# Surrogate-model predictions for materials that may not exist (not calculations)

According to ML-HSE06 + spin-orbit coupling, an AlAsP (6.25% P)/GaAs heterostructure on AlAs0.875Sb0.125(001) (remark: this method failed a lab check) has a CBM of GaAs relative to AlAs0.9375P0.0625 of -0.17 eV.
According to ML-DFT (r2SCAN), NdY3SeO7F2 [P4nc, #104] (temp. 300 K) has a κL (isotopically pure) of 2.64 W m⁻¹ K⁻¹.